# Neural-network predictions for possibly hypothetical materials

[ML-r2SCAN+rVV10 with HSE06 band edges] rhombohedral InSe(0001) on an AlSeF(001) [P4/nmm] substrate: valence offset (film less substrate) = 1.42 eV
[ML-r2SCAN+rVV10 with HSE06 band edges] Ag₂ZnSiS₄(010) on a ThSe₂(001) substrate: valence offset (film less substrate) = -1.07 eV
[ML-r2SCAN+rVV10 with HSE06 band edges] R-3m RbLaS2(10-14) on P-4m2 CdZnTe2(001) [zincblende (100)]: valence offset (film less substrate) = -1.60 eV
[ML-r2SCAN+rVV10 with HSE06 band edges] CaO₂(001) on a MgTe(10-10) substrate: valence offset (film less substrate) = -1.58 eV
[ML-r2SCAN+rVV10 with HSE06 band edges] cubic ZnS(110) on a Na₂S₅(001) substrate, coincidence cell 3: valence offset (film less substrate) = -0.25 eV
[ML-r2SCAN+rVV10 with HSE06 band edges] MgI₂(0001) on a XeF₂(101) substrate: valence offset (film less substrate) = 1.79 eV
[ML-r2SCAN+rVV10 with HSE06 band edges] InSe(0001) [P6₃/mmc] on an In₂Se₃(10-10) substrate: valence offset (film less substrate) = 0.33 eV
[ML-r2SCAN+rVV10 with HSE06 band edges] Pnma SrSnO3(010) on I-42d AgAlSe2(110): valence offset (film less substrate) = -2.13 eV
[ML-r2SCAN+rVV10 with HSE06 band edges] Ag₂SiO₃(010) on a MgO(100) substrate: valence offset (film less substrate) = 0.45 eV
[ML-r2SCAN+rVV10 with HSE06 band edges] Zn₂SnO₄(100) [spinel (110)] on a GaAs(110) substrate: valence offset (film less substrate) = -2.27 eV
[ML-r2SCAN+rVV10 with HSE06 band edges] tetragonal ZrS₂(101) on an InSe(0001) [P-6m2] substrate: valence offset (film less substrate) = -1.01 eV
[ML-r2SCAN+rVV10 with HSE06 band edges] Fm-3m PbTe(100) on Pnma CuSbS2(001): valence offset (film less substrate) = 0.63 eV